- AsSbSe3 (space group Pnma): ML-r2SCAN and r2SCAN+rVV10 high-frequency dielectric constant 17.9
- lanthanum scandium aluminum oxide La$_3$Sc$_3$AlO$_4$ (space group C2/m): ML-r²SCAN estimated VBM–CBM gap 0.00 eV
- Pb(100)/1L-α-In$_2$Se$_3$ (octahedral In down) junction: ML-r2SCAN+rVV10 work of adhesion W$_{adh}$ for rigid separation 0.48 J/m²
- Fd-3m Ca2Ta2O7(100) on Cmce Bi2TeO6(010): ML-r2SCAN+rVV10 with HSE06 band edges band offset VBM(film) − VBM(substrate) 1.30 eV
- As$_{10}$Sn$_{14}$Te$_{76}$ glass: ML-r2SCAN+rVV10 (remark: a learned potential made the glass) density (d) 5.81 g/cc
- Ca2SeBr2 (space group P-3m1): ML-r2SCAN+rVV10 mean κ$_{lat}$ at 300 K with no phonon–isotope scattering (r2SCAN phonon BTE) 3.7 W/m·K
- In0.625Al0.375As/AlAs0.25Sb0.75 on Zn0.625Cd0.375Se(001): ML-HSE06 with spin–orbit coupling (remark: this method failed a lab check) band offset CBM(second layer) − CBM(first layer) 0.41 eV
- barium gold germanide BaAu$_6$Ge$_3$ (space group R3): ML-r²SCAN enthalpy of formation -0.23 eV/atom
- Sb$_2$Te$_3$ (space group C2/m), substitutional fluorine on the tellurium site (FTe): ML-r2SCAN+rVV10 with HSE06 band edges (remark: further charges may be stable) trap level E$_t$ − E$_v$ (0/+) 0.44 eV
- hafnium indium gallium carbide Hf$_4$InGaC$_2$ (space group R3m), (01$\bar{1}$8) surface plane: ML-r²SCAN specific surface energy 2.02 J/m²
- Ti$_{12}$Te$_9$Se$_{10}$O$_3$(1 2 0) surface (space group Cm): ML-r²SCAN specific surface energy 0.22 J/m²
- A15 W, dilute Sr solute: ML-r²SCAN solution enthalpy referenced to the pure solute element 6.52 eV
- wolframite-type ZnWO$_4$(1 1 0) surface, from the bulk band edges: ML-r²SCAN ionization potential (IP) 8.46 eV
- magnesium nickel manganese oxide Mg$_4$Ni$_2$MnO$_8$ (space group Pmmn): ML-r2SCAN+U shear modulus 110 GPa
- Ba(BrO$_3$)$_2$·H$_2$O (space group C2/c): ML-r²SCAN (remark: without LO-TO splitting) highest Γ-point phonon frequency 3709 cm-1
- Hf-Zr-Al-Ga compound Hf$_3$Zr$_{21}$Al$_{16}$Ga$_{24}$ (space group Fmm2): ML-r²SCAN enthalpy of formation -0.62 eV/atom
- SrLaSi4Ru2 (space group Cmcm): ML-r2SCAN+rVV10 shear modulus 58 GPa
- Al$_{0.54}$Si$_{0.46}$O$_x$N$_y$ glass (N/(N+O) = 0.77): ML-r²SCAN (remark: a learned potential made the glass) ε(0) 9.4
- Mo$_3$NH$_2$ (space group P$\bar{6}$m2), V$_{N}$ migration, path: the easiest: ML-r2SCAN on a learned potential's paths diffusion barrier 2.68 eV
- Sc2TiO5 (space group C2/c), interstitial Ag: an ML model of the study of a defect (r2SCAN, against HSE06's band edges) (remark: further charges may be stable) ΔE$_f$ of the defect at midgap under optimal growth conditions for its formation 3.40 eV
- As$_{17}$S$_{41}$Si$_{14}$Te$_{28}$ glass: an ML model of a learned potential mass per unit volume 3.46 g/cc
- trigonal HfMo$_2$O$_8$ (space group P$\bar{3}$1c), substitutional niobium on the hafnium site (NbHf): ML-r2SCAN+rVV10 with HSE06 band edges (remark: further charges may be stable) trap level E$_t$ − E$_v$ (-/0) 4.19 eV
- film of amorphous Si$_{0.9}$B$_{0.1}$O$_{0.78}$N$_{0.78}$ on Si: ML-r2SCAN with hybrid band edges (remark: a learned potential made the glass; this method failed a lab check) conduction band offset (insulator relative to the semiconductor) 2.47 eV
- Be$_4$Zn$_2$Ni$_3$Te$_3$O$_{18}$ (space group R3): ML-r2SCAN+U shear modulus 79 GPa